stack with a mixed oxide of tungsten (75%) and molybdenum (25%) between amorphous SiO$_{2}$ and amorphous HfO$_{2}$ | ML-r2SCAN (remark: a learned potential made the glass; this method failed a lab check; the HfO2 is largely crystalline) | gate threshold voltage shift: -0.21 V